Output of a DFT surrogate for known or invented materials.

With ML-r2SCAN+rVV10 with HSE06 band edges, we obtain for 1L PbI2/Ta (110) (remark: this method failed a lab check) a Schottky barrier to the conduction band of 1.12 eV.
With ML-r2SCAN+rVV10, we obtain for trigonal Cr2RbSe4 (space group P3) a plasma frequency ωp of 1.00 eV.
Calculations on cubic Ba2Sn (space group Fm-3m) with ML-r²SCAN yield an ε∞ (r2SCAN) of 12.6.
With ML-r²SCAN, we obtain for Zr2AuNi3PdAs4 (space group Pm) a plasma frequency ωp of 2.18 eV.
Calculations on an In0.125Ga0.875As/Al0.1875Ga0.8125As0.8125P0.1875 heterostructure, coherently strained to (001)-oriented In0.4375Ga0.5625P with ML-HSE06+SOC (remark: this method failed a lab check) yield a valence-band edge of the first layer above that of the second layer of 0.26 eV.
Calculations on orthorhombic Ba3S8Ta2 (space group Pbcn) with ML-r2SCAN+rVV10 yield a formation energy from the elements of -1.82 eV per atom.
With ML-r2SCAN+rVV10, we obtain for a PtSn2 (110) (Fm-3m)/RbTbSe2 (10-14) (R-3m) junction, lattice match 2 (remark: this method failed a lab check) an ideal work of separation of 0.50 J m-2.
With ML-r²SCAN, we obtain for the (001) surface of Li2SiS3 (space group C2/m) an IP of 4.88 eV.
Calculations on the (100) facet of orthorhombic In2PbS4 (space group Pnma) (from the bulk band edges) with ML-r²SCAN yield an IP of 6.15 eV.
With ML-r²SCAN, we obtain for ZrGa2 on Si(001), with segregated Be a γ_int of 0.98 J m-2.
With ML-r²SCAN, we obtain for the (001) facet of monoclinic Be3CdMg8S20Zn8 (space group Cm) an IP of 6.41 eV.
With an ML model of the study of a defect (r2SCAN, against HSE06's band edges), we obtain for a F_O center in tetragonal Mg2O4Ti (remark: further charges may be stable) an E_form (mid-gap Fermi level, growth conditions favoring the defect) of -1.15 eV.